Estimates, from a fitted model

For each compound: ML-estimated bulk modulus [GPa]; ML-estimated volume per atom [Å³ per atom]; ML-estimated thermal conductivity [W/(m K)]
Fe2TeS6, 50 19.28 3.14
strontium potassium fluoride SrKF3, 44 18.83 3.16
indium selenide In3Se4, 39 25.9 3.66
Zn0.3626Co0.3774Fe0.18Mg0.08Al2O4, 210 9.59 6.6
lutetium strontium aluminum oxide Lu2SrAl2O7, 190 11.03 3.28
Si29Ni71, 200 11.00 20.5
sodium bromite (NaBrO2), 25 16.29 1.72
Mo2SI (space group C2/m), 51 22.1 3.10
triclinic bismuth aluminum oxide Bi2Al8O15 (space group P-1, triclinic), 110 11.92 3.51
Co0.7Mn0.3, 150 11.95 51
titanium vanadium silicide Ti9V5Si9, 160 14.50 15.7
K2C0.06Ge0.94Sn, 17 34.7 0.67
Zr3SiC2, 170 14.82 27.8
hexagonal LaFe5 intermetallic (space group P6/mmm, hexagonal), 90 15.58 12.2
cerium zinc rubidium oxide CeZn2Rb2O5, 80 15.60 2.31
Au3Te2Pt, 58 22.1 5.7
lithium cobalt silver oxide LiCo2Ag3O6, 110 11.31 2.49
LaSi2Rh, 120 19.05 19.2